Neural-network predictions for possibly hypothetical materials (not calculations).

When the junction between In0.125Al0.375Ga0.5N and AlSb on a (0001) AlN substrate is calculated with ML-HSE06 with spin–orbit coupling (remark: this method failed a lab check), the hole barrier from the first layer into the second is -1.69 eV.
When neutral V(P) in YCo6P4 (space group P-6m2) (P-rich) is calculated with ML-r2SCAN+rVV10, the formation energy is 3.34 eV.
We ran ML-r2SCAN with HSE06 band edges on Sb(Te) in BaGeTeO6 (space group P-6c2) (remark: further charges may be stable) and found that its transition level above valence band (0/-1) is 1.77 eV.
When Zr2Ni6Ir24Pt3Au (space group P2/m) is calculated with ML-r2SCAN meta-GGA, the plasma frequency is 3.69 eV.